Neural-network predictions for real and hypothetical materials.

an ML model of a learned potential run on amorphous Si18Sb82 (at.%) finished: ρ = 5.34 g cm⁻³
an ML model of a learned potential run on a-Al0.51Si0.4Sc0.09O1.7 finished: ρ = 2.64 g cm⁻³
an ML model of a learned potential run on amorphous Ge16Sb43S41 (at.%) finished: ρ = 4.48 g cm⁻³
an ML model of a learned potential run on amorphous Si0.74Sr0.26O0.98N0.51 finished: ρ = 3.17 g cm⁻³
an ML model of a learned potential run on amorphous Ge24Te32Se44 (at.%) finished: ρ = 4.55 g cm⁻³
an ML model of a learned potential run on amorphous As27Sb34Te30S9 (at.%) finished: ρ = 5.54 g cm⁻³
an ML model of a learned potential run on amorphous Si66Th34 oxide finished: ρ = 3.59 g cm⁻³
an ML model of a learned potential run on amorphous As11Sb13Te63Se13 finished: ρ = 5.65 g cm⁻³
an ML model of a learned potential run on amorphous Se54Sr32Sc8Mg6 oxide finished: ρ = 3.94 g cm⁻³
an ML model of a learned potential run on amorphous Ga7Si10Se60S23 (at.%) finished: ρ = 3.40 g cm⁻³
an ML model of a learned potential run on amorphous SiO2–La2O3–Al2O3 (87 mol% SiO2, 7.9 mol% La2O3, 5.1 mol% Al2O3) finished: ρ = 2.81 g cm⁻³
an ML model of a learned potential run on amorphous Si0.94Al0.06O1.66N0.21 finished: ρ = 2.33 g cm⁻³
an ML model of a learned potential run on amorphous (Al2O3)0.306(SiO2)0.433(La2O3)0.187(TiO2)0.075 finished: ρ = 3.72 g cm⁻³
an ML model of a learned potential run on amorphous (SiO2)0.758(Y2O3)0.224(La2O3)0.019 finished: ρ = 3.48 g cm⁻³
an ML model of a learned potential run on amorphous Si73Sc19Ti8 oxynitride with 16% N finished: ρ = 2.66 g cm⁻³
an ML model of a learned potential run on amorphous Ge4Sb7Se76S13 (at.%) finished: ρ = 4.03 g cm⁻³